Surrogate-model predictions for materials that may not exist (not calculations).

With ML-r2SCAN+rVV10, we obtain for amorphous Pb₀.₈₈Si₀.₁₂O₁.₁₂ (remark: a learned potential made the glass) a density of 7.67 g/cc.
Calculations on β-BiF₃(101) covered by tetragonal Sn(101) with ML-r2SCAN+rVV10 (remark: this method failed a lab check) yield an interface separation energy of 0.41 J m-2.
Calculations on the (01-15) surface of La2CuBe2 (space group R-3m) with ML-DFT (r2SCAN) yield a work function φ of 2.98 eV.
Calculations on La₈HgAu₂ (221) (space group C2/m) with ML-DFT (r2SCAN) yield a work function φ of 2.97 eV.
Calculations on Ba₃Pt₂P₃ (space group Cmcm) with ML-r2SCAN+rVV10 yield a formation energy from the elements of -1.15 eV atom⁻¹.
Calculations on Tb₆Ru₂Sn (space group Immm) with ML-DFT (r2SCAN) yield a shear modulus of 29.4 GPa.
Calculations on Sc₄TlC₃ (01-18) (space group R-3m) with ML-DFT (r2SCAN) yield a work function φ of 3.50 eV.
Calculations on Mn_Hf in hafnium oxide (space group P2₁/c) with ML-DFT (r2SCAN) (remark: further charges may be stable) yield an acceptor ionization energy (0/−) of 1.97 eV.
With ML-DFT (r2SCAN), we obtain for Mg2BrF3 (space group C2221) a static dielectric constant κ of 6.09.
Calculations on Si₃N₄(10−10) (β-silicon nitride type) with a Cu(001) overlayer with ML-r2SCAN+rVV10 with HSE06 band edges yield an n-type Schottky barrier height of 3.64 eV.
Calculations on an orthorhombic IrSi(010)/B1 LiF(100) Schottky contact with ML-r2SCAN+rVV10 with HSE06 band edges (remark: this method failed a lab check) yield an n-type Schottky barrier height of 5.58 eV.
With ML-r2SCAN with hybrid band edges, we obtain for amorphous Sc0.6Ca0.4O1.3 on GaN (remark: a learned potential made the glass; this method failed a lab check) a conduction-edge offset (Sc₀.₆Ca₀.₄O₁.₃ minus GaN) of 1.67 eV.
With an ML model of the study of adsorption in HSE06+D4 (starting from r2SCAN's structures), we obtain for NbCu₃Zn₂ (112) (space group P4/mmm) an adsorption energy of nitrogen from HSE06 with the D4 dispersion correction of -1.58 eV.
Calculations on Pd₂Li₃In (space group P-1) with ML-DFT (r2SCAN) yield a predicted E_g of 0.00 eV.
With ML-r2SCAN+rVV10, we obtain for the Pt(110)/1L arsenene contact an unrelaxed separation energy per unit area of 2.74 J m-2.
Calculations on PtCr on a-Al₂O₃ with ML-DFT (r2SCAN) (remark: a learned potential made the glass) yield an unrelaxed interfacial separation energy per unit area of 1.94 J m-2.
With ML-r2SCAN with HSE06 band edges, we obtain for Liᵢ in ordoñezite (zinc antimonate) (Δμ at the growth limit of lowest defect ΔH_f) (remark: further charges may be stable) a formation energy ΔE_f with the Fermi level at the center of the bandgap of -0.57 eV.
With ML-r2SCAN+rVV10, we obtain for t-HfO₂(101) covered by rhombohedral NaInSe₂(10-14) (remark: this method failed a lab check) an interface separation energy of 0.68 J m-2.
Calculations on HfCoSi (013) (space group Pnma) with ML-RPBE yield an E_ads(C) from RPBE of 1.56 eV.
With ML-DFT (r2SCAN), we obtain for Ta₃Ni on a-Al₂O₃, with 7 interfacial O atoms per nm² (remark: a learned potential made the glass) an unrelaxed interfacial separation energy per unit area of 2.10 J m-2.
With ML-r2SCAN+rVV10, we obtain for I4/mmm Ba2SnO4(001) on P63mc BeO(10-10) (remark: this method failed a lab check) an interface separation energy of 0.96 J m-2.
Calculations on TiSn₃Cl₁₂ (space group P6₃/m) with ML-r2SCAN and HSE06 yield a static dielectric constant κ of 12.7.
With ML-DFT (r2SCAN), we obtain for amorphous Sn57Ga28Ge15 oxide (remark: a learned potential made the glass) a static relative permittivity of 13.1.
With ML-r2SCAN+rVV10, we obtain for dilute F_C in carbon (space group P6₃/mmc) a dissolution energy from the elemental solute of 4.60 eV.
Calculations on La₂MgSbAu₂ (space group P-31m) with ML-r2SCAN, quasi-harmonic to first order yield a r2SCAN-calculated average linear thermal expansivity at T = 300 K of 13.9 10⁻⁶/K.
With ML-r2SCAN+rVV10, we obtain for amorphous La₀.₇Hf₀.₂₄Ge₀.₀₆O₁.₆₅ (remark: a learned potential made the glass) an E-modulus of 90 GPa.
Calculations on Lu₆Sn₂CO (space group Fm-3m) with ML-DFT (r2SCAN) yield a bare plasma frequency ω_pl of 3.76 eV.
Calculations on Va_N⁰ in MnGaN₂ (space group I-42d) (N-rich limit) with ML-DFT (r2SCAN) yield an E_form of 1.30 eV.
Calculations on amorphous TiBOxNy (Ti:B = 52:48, O:N = 30:70) with ML-r2SCAN+rVV10 (remark: a learned potential made the glass) yield an E-modulus of 145 GPa.
With ML-r2SCAN+rVV10, we obtain for orthorhombic perovskite YScO₃(110) covered by tetragonal TiSb₂(110) (remark: this method failed a lab check) an interface separation energy of 1.42 J m-2.
Calculations on Va_S⁰ in Li₂Zn₃S₄ (space group P-42m) (S-rich limit) with ML-DFT (r2SCAN) yield an E_form of 3.84 eV.
Calculations on Va_Sb⁰ in sodium thioantimonate (space group I-42m) (Sb-rich limit) with ML-DFT (r2SCAN) yield an E_form of 3.29 eV.